Properties predicted by machine learning for known or invented materials (not simulated directly)

## W-Cr compound W7Cr (Im-3m), one chromium and one tungsten atom with their lattice sites swapped, charge: 0
ML-r²SCAN results
formation energy of a close antisite pair: -0.06 eV